# Learned estimates of DFT results for possibly hypothetical materials (not calculations)

an ML model of a dielectric-dependent hybrid + SOC run on β-In0.25Ga1.75O3/β-Al1.25In0.25Ga0.5O3 on β-Al0.25Ga1.75O3(001) (remark: this method failed a lab check) finished: Ev(β-In0.25Ga1.75O3) - Ev(β-Al1.25In0.25Ga0.5O3) = 0.24 eV